Estimated by a model fitted to DFT

## WC-type ZrTe (10-10) on top of cubic Cu3TaS4 (110)
estimated r2SCAN+rVV10 results
remark: this method failed a lab check: work of separation
separation work: 0.51 J/m^2

## α-V3S (110) on top of β-TeO3 (10-11)
estimated r2SCAN+rVV10 results
remark: this method failed a lab check: work of separation
separation work: 5.63 J/m^2

## P-3m1 PtSe2(0001) on Pm-3m FeNi3(111)
estimated r2SCAN+rVV10 results
separation work: 1.84 J/m^2

## Pm-3m SrMnO3(110) on F-43m ZnS(110)
estimated r2SCAN+rVV10 results
separation work: 1.02 J/m^2

## Pca21 Bi2MoO6(110) on I41/amd BaCu2O2(001)
estimated r2SCAN+rVV10 results
separation work: 1.15 J/m^2

## fcc Cu (111) on top of B1 KI (110)
estimated r2SCAN+rVV10 results
remark: this method failed a lab check: work of separation
separation work: 0.44 J/m^2

## F-43m CdTe(110) on I-42d ZnSnAs2(110)
estimated r2SCAN+rVV10 results
separation work: 0.49 J/m^2

## orthorhombic TiSi (210) on top of SiO2 (001) [P41212]
estimated r2SCAN+rVV10 results
remark: this method failed a lab check: work of separation
separation work: 1.95 J/m^2